Approximate values from a learned model for possibly hypothetical materials.

[ML-r²SCAN] Co5Mo4Sb5 (I-4): zero point energy = 36.7 meV/atom
[ML-r²SCAN+U shifted to the HSE06 gap] NiAlF6 (R-3): efficiency of an ideal solar cell 0.5 μm thick by direct absorption = 2.2 %
[ML-r²SCAN+rVV10] PrKS2 (P6_3/mmc): longitudinal sound speed = 4.64 km/s
[ML-r²SCAN+rVV10] LuTl2NaCl4 (P2/m): cohesive energy with spin-orbit coupling = 3.44 eV/atom
[ML-r²SCAN shifted to the HSE06 gap] MoSc2Ca3O9 (P-3m1): direct absorption at 589 nm = 0.0 per μm
[ML-r²SCAN+rVV10 shifted to the HSE06 gap] N8H14Se5 (P21): refractive index at 589 nm = 2.46
[ML-r²SCAN] Ca2Sn3O8 (P63mc): gap slope with pressure = 44 meV/GPa
[ML-r²SCAN+rVV10] UTlTe2 (I4/m): electron density of states mass = 1.49 m_e
[ML-r²SCAN+rVV10] Au2O2F6 (I4_1/a): volume = 14.9 Å³ per atom
[ML-r²SCANh] Zn32PoO16Se15 (I-4): predicted band gap with spin-orbit coupling = 1.37 eV
[ML-r²SCAN+rVV10] RaPbF4 (P4/nmm): hole mass (in the ab plane) = 2.60 m_e
[ML-r²SCAN] Ta27Y6S32 (P2_1): highest plasma frequency = 1.88 eV